a-Al₀.₈₃Si₀.₁₁Sr₀.₀₆O₁.₅₂₅ was studied in an ML model of a learned potential, where its density equals 2.97 g/cm³.
a-Si₀.₄₂Al₀.₂₄Ta₀.₂₂Y₀.₁₂O₁.₉₃ was studied in ML-HSE06 (remark: a learned potential made the glass), where its estimated gap with tail states equals 5.17 eV.
Within ML-r²SCAN+rVV10, Zn(0001) in contact with ZnF₂(100) (remark: this method failed a lab check) is found to have a work of separation of 0.31 J/m².
a-Zn₀.₇₈Si₀.₁₁Zr₀.₁₁O₁.₂₂ was studied in ML-r²SCAN+rVV10 (remark: a learned potential made the glass), where its Young's modulus equals 93 GPa.
triclinic LaLuPO₈ [P1, #1] was studied in ML-HSE06, where its electronic permittivity equals 3.07.
a film of cubic FeRh(110) on cubic CuS₂(100) was studied in ML-r²SCAN+rVV10 (remark: this method failed a lab check), where its work of separation equals 2.33 J/m².
Neutral Va(O) in monoclinic PbHfO₄ [P2/c, #13] (μ_O at the O-rich limit) was studied in ML-r2SCAN, where its formation energy equals 2.36 eV.
Fe3Se4 [I41] was studied in ML-r²SCANh (remark: without LO-TO splitting), where its highest zone-center phonon frequency equals 270 cm⁻¹.
CsP3PbF12 [P-1] was studied in ML-r²SCAN+rVV10, where its estimated band gap equals 5.05 eV.
a-Sr₀.₀₆Te₀.₃₆Se₀.₅₈ was studied in ML-r²SCAN+rVV10 (remark: a learned potential made the glass), where its formation energy equals -0.04 eV/atom.
BiMoSbO6 [C2/c] (at 300 K) was studied in ML-r²SCAN+U, where its isotopically pure lattice thermal conductivity equals 2.15 W/(m K).
Within ML-r²SCAN+rVV10, the (107) surface of Cs4OBr2 [I4/mmm] (from the bulk band edges) is found to have an ionization potential of 2.08 eV.